Within ML-r2SCAN, barium erbium niobate (space group Pmma, orthorhombic) is found to have a κL (avg., isotopically pure, 300 K, r2SCAN-BTE) of 2.58 W/mK.
the junction between GaAsSb (Sb content 68.75%) and Cd₀.₃₇₅Mg₀.₆₂₅Se₀.₈₁₂₅Te₀.₁₈₇₅, pseudomorphic on In₀.₀₆₂₅Ga₀.₉₃₇₅Sb(001) was studied in ML-HSE06 + SOC (remark: this method failed a lab check), where its conduction band offset Ec(Cd₀.₃₇₅Mg₀.₆₂₅Se₀.₈₁₂₅Te₀.₁₈₇₅) − Ec(GaAs₀.₃₁₂₅Sb₀.₆₈₇₅) equals 0.36 eV.
Within ML-DD-RSH-CAM, S_N in scandium nitride (space group Fm-3m, cubic) (remark: further charges may be stable) is found to have a (+/0) CTL above the VBM of 0.90 eV.
Within ML-r²SCAN with HSE06 band edges, a Ti₂Ga₃/diamond (111) Schottky junction (remark: this method failed a lab check) is found to have a ΦBn of 3.95 eV.
Within ML-r²SCAN+rVV10 with HSE06 band edges, Ge_As in AsCsSe₂ (space group Pbca, orthorhombic) (remark: further charges may be stable) is found to have a (0/-) CTL above the VBM of 0.81 eV.
Within ML-HSE06, C_O in barium antimonate (space group P-31m, trigonal) (remark: further charges may be stable) is found to have a (0/-) CTL above the VBM of 4.01 eV.
amorphous La67Se33 oxide was studied in ML-r2SCAN (remark: a learned potential made the glass), where its predicted E_gap (incl. tail states) equals 3.51 eV.
Within ML-r2SCAN, GeC6As2H18F4 (space group P21/c) is found to have a high-frequency dielectric constant ε∞ (r2SCAN) of 2.50.
Within ML-r2SCAN, the (110) surface of W2VSi (space group Fm-3m) is found to have a F adsorption energy (r2SCAN) of -1.67 eV.
amorphous As9Se86Te5 was studied in ML-r²SCAN+rVV10 (remark: a learned potential made the glass), where its material density equals 4.33 g/cm³.
BaCa₂PSb (space group P4mm, tetragonal) was studied in ML-r²SCAN+rVV10, where its effective mass of electrons equals 0.50 m0.
Within ML-r2SCAN, Ba₃KMg₂₃Pt₉Y (space group P4mm, tetragonal) is found to have a plasma frequency of 3.57 eV.
V_Ag in AgBaLaSe₃ (space group Pnma, orthorhombic) (in the growth that favours it most) was studied in ML-r²SCAN with HSE06 band edges (remark: further charges may be stable), where its formation energy with the Fermi level at midgap equals 0.13 eV.
Within ML-r2SCAN, the (1-10) surface of Mg4Ti4Si3GeF8 (space group P1) is found to have an ionization potential (IP) of 3.92 eV.
Within ML-r²SCAN+rVV10, C₆H₉ClN₂O₂ (space group C2/c, monoclinic) is found to have a predicted band-gap energy of 3.42 eV.
Within ML-HSE06, Li on Zn's site in Zn3Se2S (space group Cc) (remark: further charges may be stable) is found to have a (0/-) CTL above the VBM of 0.06 eV.
Within ML-HSE06, Au₂Bi₂Mn₂Pt (space group C2/m, monoclinic) is found to have a predicted band-gap energy of 0.00 eV.
Gd2W2SeO12 (space group P212121) was studied in ML-HSE06, where its total (electronic + ionic) dielectric constant equals 8.0.
Within ML-r²SCAN+D3, amorphous As₁₁S₆₁Sb₁₄Si₃Te₁₁ (remark: a learned potential made the glass) is found to have a predicted energy gap excluding band tails of 1.55 eV.
Within ML-r2SCAN, BiO₈RbW₂ (space group P-3m1, trigonal) is found to have a ΔHf of -2.12 eV atom⁻¹.
Pt₃Sn (111) deposited on BeAl₂O₄ (100) was studied in ML-r²SCAN+rVV10 with HSE06 band edges, where its ΦBn equals 5.57 eV.
Within ML-r2SCAN, As₄Co₆Sc (space group P-6m2, hexagonal) is found to have a predicted band-gap energy of 0.00 eV.
amorphous As₁₀Ge₆Se₄₃Te₄₁ was studied in ML-r²SCAN+rVV10 (remark: a learned potential made the glass), where its formation energy relative to the pure elements equals 0.03 eV atom⁻¹.
a TiSe/3C-SiC (110) Schottky junction was studied in ML-r²SCAN with HSE06 band edges (remark: this method failed a lab check), where its ΦBn equals 0.44 eV.
Within ML-r²SCAN+rVV10, two-layer Ga₂S₅ (remark: this method failed a lab check) is found to have a work of separation W_sep of 0.294 J m-2.
Within an ML model of a dielectric-dependent hybrid + SOC, PbHf0.75Sn0.25O3/K0.5Na0.5NbO3 on SrSnO3(001) (remark: this method failed a lab check) is found to have a conduction band offset Ec(K₀.₅Na₀.₅NbO₃) − Ec(PbHf₀.₇₅Sn₀.₂₅O₃) of -1.05 eV.
MgTiFeSnIrW (space group F-43m) was studied in ML-r2SCAN, where its ΔHf equals -0.17 eV atom⁻¹.
Within an ML model of the study of a defect (r²SCAN, against HSE06's band edges), interstitial Mg in Ag2GeS3 (space group Cc) (remark: further charges may be stable) is found to have a defect formation energy at mid-gap under the most favorable growth conditions of 1.90 eV.
Cu₃F₇Li (space group C2/c, monoclinic) was studied in ML-r2SCAN, where its G-modulus equals 27.9 GPa.
The (10-12) surface of Ni4GaAl3 (space group P6/mmm) was studied in ML-r2SCAN, where its γ_surf equals 1.88 J m-2.
Within ML-r2SCAN, Hf₃NNb₂Sc₃ (space group P6₃/mcm, hexagonal) is found to have a bulk modulus B of 112 GPa.
AuFS (space group P6₃/mmc, hexagonal) was studied in ML-r2SCAN, where its hole effective mass mp* equals 0.90 m0.